Estimates, from a fitted model

# ML-estimated modulus of elasticity [GPa]; ML-estimated formation energy [eV per atom]; ML-estimated atomic volume Ω [Å³]; ML-estimated Debye θ [K]; ML-estimated bulk modulus K [GPa]
ErZnAu (P-62m), 89 -0.70 20.0 213 95
GdSn1.34Ge0.66 (Cmcm), 92 -0.69 24.5 236 65
Hf2FeCoSb2, 183 -0.59 18.47 310 139
Ca3.83Ge0.17N0.86, 35.2 -0.54 31.6 284 30.4
Cs0.01Rb0.99 (Im-3m), 1.86 -0.01 90.7 55.3 2.43
NiBMo, 385 -0.39 10.28 589 292
Si0.01Ge0.99O2, 149 -1.96 11.61 502 99
NGe, 147 -0.18 13.80 433 84
Ti0.67V0.33C, 478 -0.84 9.94 899 254
Sc6V4C7N3, 313 -1.02 11.12 691 191
BFe2.09Mn0.91O5, 146 -1.98 10.08 493 151
Y3N0.07Ta0.93O7, 212 -3.73 13.22 492 149
CrGe2, 206 -0.04 14.39 467 118
Fe0.96Ni0.04, 194 0.02 11.80 453 155
Mn6Zn7Co16 (Fm-3m), 172 -0.14 12.25 370 145
Nb4Co2C, 254 -0.34 14.10 383 230
FeH7CrO8, 47.2 -1.23 9.49 398 36.3
Si0.08Pd0.92, 139 -0.18 14.61 267 188
GeMo5C2, 327 -0.16 12.77 486 277
VSb12, 58 -0.04 28.0 188 44.7
Al0.82Mn0.18N, 260 -1.43 10.82 773 185
Mg0.92Ni4Rh5.93Sn6.07, 161 -0.44 15.99 302 156
Hf3Ti2N3O2, 329 -2.29 11.28 469 240
Ti0.4Zr0.6B2, 539 -1.08 9.51 1008 237